Estimates, from a fitted model

Ni3Ga7Zn2AlO17 possesses an ML-estimated electron effective mass of 0.357 m₀.
Take the ML-estimated band-gap energy of K2Si2Hg3Se8 to be 2.3 eV.
Assume the ML-estimated relative permittivity of Cr2Sr5C2O15 is 9.
Correction: the ML-estimated atomic volume of Al2SnBr6O is 32.2 Å³.
In Fe2GeSe4 the ML-estimated band gap is 1.2 eV at room temperature.
The room-temperature ML-estimated elastic constant c44 for Pt14Sn2Gd3 is approximately 110 GPa.
Ge2Ga2Te4S is described by an ML-estimated high-frequency dielectric constant of 12.3.
Does anyone have the ML-estimated melting point of Ba6Sb8Pb3Cl4O22 handy?
It's 818 kelvin.
At room temperature the ML-estimated fundamental gap of PdSe0.87O0.1I0.0291Cl0.0009 (Pnma) is approximately 0.83 eV.
FeCo2Sn2S2 [R-3m] / ML-estimated a lattice parameter / 0.615 nm
GdBOs3 shows an ML-estimated resistivity ρ of around 118 μΩ cm.
Take the ML-estimated incompressibility of Pb2V4O to be 120 GPa.
Here, Ag4BrCl3 has an ML-estimated modulus of rigidity of 9 gigapascals.
It is well established that the ML-estimated energy gap of VYbSe4 is 0.51 eV.